Approximate values: calculated results with some random noise added.

The approximate HSE number for the (0/2-) thermodynamic transition level below the conduction band edge of a nearest-neighbor H_i–P_Te pair in zinc telluride is 0.51 eV.
The approximate HSE number for the (+/0) thermodynamic transition level below the conduction band edge of a nearest-neighbor Zr_Hf–F_O pair in baddeleyite-type hafnium(IV) oxide is 0.43 eV.
For the (0/-) thermodynamic transition level below the conduction band edge for a nearest-neighbor Sr_Hf–C_O pair in hafnium zirconate (Pc, ordered mixed crystal), the approximate HSE value is 2.00 eV.
The approximate HSE number for the (0/-) thermodynamic transition level below the conduction band edge of Be on Si's site next to Ge on Si's site in 4H-SiC (P63mc) is about 2.89 eV.
For a system consisting of a nearest-neighbor Mg_Sc–Mg_Sc pair in C-type scandium sesquioxide (remark: the host may rearrange around Mg_Sc–Mg_Sc(+1)), the approximate HSE (+/0) thermodynamic transition level below the conduction band edge is about 4.6 eV.
In this work, the (2-/3-) thermodynamic transition level below the conduction band edge for a nearest-neighbor V_O–V_Hf pair in hafnium(IV) silicate (I41/amd) at the approximate HSE level is 2.65 eV.
If approximate HSE is used for Si on N's site next to Ti on Si's site in beta-Si3N4 (P63/m), the resulting (3+/2+) thermodynamic transition level below the conduction band edge is 4.3 eV.
This section concerns a nearest-neighbor H_i–H_i pair in h-boron nitride (P63/mmc) (remark: H_i–H_i(+2) is lower with its parts further apart), whose (2+/0) thermodynamic transition level below the conduction band edge in approximate HSE is about 4.6 eV.
The approximate HSE functional places the (2+/+) thermodynamic transition level below the conduction band edge for a nearest-neighbor V_O–Hf_Al pair in rhombohedral perovskite lanthanum aluminium oxide at about 1.63 eV.
Approximate HSE predicts the (3+/2+) thermodynamic transition level below the conduction band edge for a nearest-neighbor Se_P–P_In pair in indium monophosphide (remark: at or just beyond a band edge in HSE06) to be about 1.80 eV.
If you need the (+/0) thermodynamic transition level below the conduction band edge for F on O's site next to La on Zr's site in ZrSiO4 (I41/amd), approximate HSE gives 6.54 eV.
If you need the (0/-) thermodynamic transition level below the conduction band edge for a nearest-neighbor Si_C–B_C pair in cubic diamond (carbon), approximate HSE gives about 3.6 eV.
The approximate HSE data give the (0/-) thermodynamic transition level below the conduction band edge for a nearest-neighbor H_i–Si_Al pair in corundum (aluminum(III) oxide) as about 2.07 eV.
